| compound | space group | case | functional | remark | result |
|---|---|---|---|---|---|
| amorphous Ge20Si7Te73 | - | - | an ML model of a learned potential | - | mass density (ρ) 5.11 g cm⁻³ |
| Sr<sub>3</sub>AlSb<sub>3</sub> | Cmce | lithium incorporated on the strontium sublattice (LiSr) | ML-r2SCAN+rVV10 with HSE06 band edges | further charges may be stable | charge-state transition level (0/-) referenced to the VBM 0.06 eV |
| amorphous N72Lu28 oxynitride with 50% N | - | - | ML-r2SCAN+rVV10 | a learned potential made the glass | Young's modulus of elasticity 58 GPa |
| P4/nmm PbClF(001) on P63/mmc WSe2(0001) | - | - | ML-r2SCAN+rVV10 with HSE06 band edges | - | valence band lineup (PbClF measured from WSe<sub>2</sub>) -3.02 eV |
| BaYCuS<sub>3</sub> | Cmcm | copper diffusing interstitially, ion charge: 1, path: the easiest | ML-HSE06 on a learned potential's paths | - | migration energy 0.56 eV |
| Sc3Ta3Al2N2 | P-6 | (0001) surface | ML-RPBE | - | adsorption energy of atomic hydrogen at the GGA-RPBE level -1.21 eV |
| P4<sub>2</sub>/mnm Bi<sub>2</sub>MgO<sub>6</sub>(110) covered by Pbam Pb<sub>3</sub>O<sub>4</sub>(100) | - | - | ML-r2SCAN+rVV10 with HSE06 band edges | - | valence band lineup (Pb<sub>3</sub>O<sub>4</sub> measured from Bi<sub>2</sub>MgO<sub>6</sub>) 0.98 eV |
| Sc<sub>3</sub>YO<sub>6</sub> | Ia-3 | oxygen diffusing interstitially, ion charge: -2, path: the easiest | ML-HSE06 on a learned potential's paths | - | migration energy 1.11 eV |
| Hf<sub>4</sub>FeN<sub>3</sub>(01-18) | R-3m | - | ML-r2SCAN meta-GGA | - | adsorption energy E<sub>ads</sub> of H at the r2SCAN level -0.91 eV |
| Hg solute in Ta at 400 K | - | - | ML-r2SCAN meta-GGA | - | grain boundary segregation free energy -0.53 eV |
| F-43m GaN(100) covered by Fm-3m LiCl(100) | - | - | ML-r2SCAN+rVV10 with HSE06 band edges | - | valence band lineup (LiCl measured from GaN) -2.13 eV |
| Ba<sub>x</sub>Pb<sub>1−x</sub>TiO<sub>3</sub> (x = 0.5)/La<sub>0.5</sub>Y<sub>0.5</sub>Al<sub>0.75</sub>Sc<sub>0.25</sub>O<sub>3</sub> heterojunction (substrate: NdGaO<sub>3</sub>(001)) | - | - | an ML model of a dielectric-dependent hybrid + spin-orbit coupling | this method failed a lab check | conduction band lineup (La<sub>0.5</sub>Y<sub>0.5</sub>Al<sub>0.75</sub>Sc<sub>0.25</sub>O<sub>3</sub> measured from Ba<sub>0.5</sub>Pb<sub>0.5</sub>TiO<sub>3</sub>) 3.26 eV |